Surrogate-model predictions

| formula | method | remark | work of separation [J/m^2] |
|---|---|---|---|
| La (001) bonded to spinel-structured ZnAl2O4 (001) | estimated r2SCAN+rVV10 | this method failed a lab check: a work of adhesion's change between two substrates | 1.68 |
| hexagonal Ti (0001) on a cubic HfW2 (111) substrate | estimated r2SCAN+rVV10 | - | 5.75 |
| orthorhombic inverse perovskite Sr3SiO (100) on a cubic HfO2 (110) substrate | estimated r2SCAN+rVV10 | - | 1.09 |
| Ni (111) bonded to CuAl2-structured Ta2Si (101) | estimated r2SCAN+rVV10 | this method has passed no lab check, and failed one on pairs that react | 4.44 |
| P6/mmm SrPd5(10-10) on P-3m1 Ho2O2Se(0001) | estimated r2SCAN+rVV10 | this method failed a lab check: work of separation | 1.28 |
| Pnma NiGe(101) on I4/mmm Y2BiO2(103) | estimated r2SCAN+rVV10 | - | 1.55 |
| Pm-3n Mo3Si(100) on P63/mmc BaNiO3(11-20) | estimated r2SCAN+rVV10 | this method failed a lab check: work of separation | 3.51 |
| C2/m CoGe(110) on Pm-3m NiAl(110) | estimated r2SCAN+rVV10 | - | 3.28 |
| Fm-3m Co(111) on R-3m NaInSe2(10-14) | estimated r2SCAN+rVV10 | this method failed a lab check: work of separation | 1.47 |
| β-Li3Sb (111) on a tetragonal TlSe (100) substrate | estimated r2SCAN+rVV10 | - | 0.81 |
| P4/mcc NbTe4(110) on Pm-3m TlBr(110) | estimated r2SCAN+rVV10 | this method failed a lab check: work of separation | 0.26 |
| hexagonal WC (11-20) on an orthorhombic Nb2B3 (010) substrate | estimated r2SCAN+rVV10 | - | 4.28 |
| D03 LaMg3 (100) on an orthorhombic Pd7Se4 (100) substrate | estimated r2SCAN+rVV10 | - | 3.36 |
| P3221 CaIr2P2(0001) on P63/mmc WSe2(0001) | estimated r2SCAN+rVV10 | - | 0.57 |
| Pb (001) bonded to α-MoB-structured WB (112) | estimated r2SCAN+rVV10 | this method has passed no lab check, and failed one on pairs that react | 1.56 |
| rhombohedral NaYS2 (0001) on a trigonal AgScSe2 (0001) substrate | estimated r2SCAN+rVV10 | - | 1.41 |
| R3m NiS(11-20) on Fm-3m Pb(100) | estimated r2SCAN+rVV10 | - | 1.03 |
| TiAl (101) bonded to spinel-structured MgAl2O4 (001) | estimated r2SCAN+rVV10 | this method failed a lab check: a work of adhesion's change between two substrates | 0.82 |
| β-DyH2 (111) on a cubic HoTl (100) substrate | estimated r2SCAN+rVV10 | - | 1.72 |
| monoclinic TaSe3 (10-2) on a cubic BaTe (100) substrate | estimated r2SCAN+rVV10 | this method failed a lab check: work of separation | 0.37 |
| orthorhombic perovskite BaTiO3 (010) on a tetragonal ThOS (001) substrate | estimated r2SCAN+rVV10 | - | 1.11 |
| tetragonal MoSi2 (001) on a hexagonal Ti2InN (10-10) substrate | estimated r2SCAN+rVV10 | - | 2.12 |
| cubic CoAl (110) on a tetragonal Zr5Te4 (100) substrate | estimated r2SCAN+rVV10 | - | 1.21 |
| Ta (110) bonded to B-ended aluminium diboride-structured NbB2 (0001) | estimated r2SCAN+rVV10 | this method has passed no lab check, and failed one on pairs that react | 6.62 |